## monoclinic Bi2MgHfO6 (No. 11)
ML-r2SCAN, with HSE06's ε∞ results
static k value: 50.2

## orthorhombic Sc2S5O13 (No. 70)
ML-PBEsol+U results
static k value: 9.0

## tetragonal Hf2Pt2InBi (No. 122)
ML-DFT-r2SCAN results
static k value: 21.8

## rhombohedral TiSrO3 (No. 167)
ML-r2SCAN+U and HSE06 results
static k value: 137

## CrRh2F9 (I-4)
ML-r2SCAN+U and HSE06 results
static k value: 5.27

## triclinic GdFeO3 (No. 1)
ML-r2SCAN, with HSE06's ε∞ results
static k value: 23.3

## trigonal MgPtTeO6 (No. 163)
ML-DFT-r2SCAN results
static k value: 9.6

## Ta3Tl3MoW2O18 (C2/m)
ML-DFT-r2SCAN results
static k value: 57.7

## orthorhombic BaHIO (No. 62)
ML-DFT-r2SCAN results
static k value: 9.1

## hexagonal Fe4OF6 (No. 186)
ML-DFT-r2SCAN results
static k value: 8.5

## tetragonal Cs2Hg3At8 (No. 85)
ML-r2SCAN+rVV10 results
static k value: 11.6

## MgCoP4O12 (C2/c)
ML-r2SCAN+U, with HSE06's ε∞ results
static k value: 5.49

## monoclinic Nd2MgSiO6 (No. 14)
ML-r2SCANh results
static k value: 17.6

## Mg2Zn3Cd4Te9 (Imm2)
ML-r2SCAN and r2SCAN+rVV10 results
static k value: 9.7

## Sr4Nb2O9 (Immm)
ML-DFT-r2SCAN results
static k value: 34.0

## triclinic Ba12Sr3CaFe4O20 (No. 2)
ML-r2SCAN+U, with HSE06's ε∞ results
static k value: 21.4

## orthorhombic Ge2P2S6 (No. 67)
ML-DFT-r2SCAN results
static k value: 23.5

## monoclinic Rh2HgSiTe3S (No. 8)
ML-r2SCAN and r2SCAN+rVV10 results
static k value: 23.2

## trigonal Sr5BGaPu3Ge2O18 (No. 143)
ML-DFT-r2SCAN results
static k value: 16.6

## rhombohedral BeCd(CO3)2 (No. 148)
ML-DFT-r2SCAN results
static k value: 8.2

## monoclinic KLu3S5 (No. 15)
ML-r2SCAN+rVV10 results
static k value: 12.6

## tetragonal K2BaTiP4 (No. 115)
ML-r2SCAN+rVV10 results
static k value: 12.7

## tetragonal Cs2ZnSn (No. 141)
ML-DFT-r2SCAN results
static k value: 13.5

## Al2GeS4 (C2/m)
ML-DFT-r2SCAN results
static k value: 48.9

## orthorhombic CaSc2Te4 (No. 62)
ML-r2SCAN and r2SCAN+rVV10 results
static k value: 19.8

## orthorhombic BaNaTe2O7 (No. 40)
ML-r2SCAN and HSE06 results
static k value: 14.4

## triclinic BiTiSbO6 (No. 1)
ML-DFT-r2SCAN results
static k value: 31.0

## Cu2ZnSiSe4 (I-42m)
ML-DFT-r2SCAN results
static k value: 10.6

## monoclinic Ca2Zn4Cu2Se2S2O11 (No. 5)
ML-DFT-r2SCAN results
static k value: 9.8

## orthorhombic SrH2 (No. 62)
ML-DFT-r2SCAN results
static k value: 9.7

## orthorhombic CdFeON (No. 38)
ML-DFT-r2SCAN results
static k value: 14.9

## cupromolybdite (Cu3Mo2O9)
ML-r2SCAN+U and HSE06 results
static k value: 7.9